Rough figures, taken from calculations and perturbed at random

[approximate HSE06 hybrid DFT] monoclinic HfO2 in P21/c, interstitial N next to interstitial N (remark: N_i–N_i(+6) may not be converged; N_i can rearrange into a lower defect): binding energy (positive if they attract) (N_i(+3) + N_i(+3) → N_i–N_i(+6)) = -1 eV
[approximate HSE06 hybrid DFT] m-ZrO2, Y-for-Zr substitution neighboring a Nb-for-Zr substitution: binding energy (positive if they attract) (Nb_Zr(+1) + Y_Zr(-1) → Nb_Zr–Y_Zr(0)) = 0.25 eV
[approximate HSE06 hybrid DFT] bixbyite In2O3, Zn-for-In substitution neighboring a Sn-for-In substitution: binding energy (positive if they attract) (between neutral defects) = 2.21 eV
[approximate HSE06 hybrid DFT] 4H-SiC in P63mc, Mg on Si's site next to P on Si's site: binding energy (positive if they attract) (Mg_Si(0) + P_Si(+1) → Mg_Si–P_Si(+1)) = 0.39 eV